According to ML-r2SCAN+rVV10, the Cu₅NaAs₂S₈ (001) surface (Pm) has a surface energy per unit area of 0.4 J/m².

At the ML-r2SCAN+rVV10 with HSE06 band edges level, As_{Se} in ScAgP₂Se₆ (P-31c) (growth conditions most conducive to defect formation) (remark: further charges may be stable) shows a defect formation energy at mid-gap of 0.9 eV.

According to ML-DD-RSH-CAM, V_{Al} in ordered In₀.₅Al₀.₅Te (R3m) (remark: further charges may be stable) has a charge-state transition level (0/-) referenced to the VBM of 0.1 eV.

According to ML-DFT (r2SCAN), a Zr₂Ag/diamond(110) stack has an areal energy density of the interface of 2.6 J/m².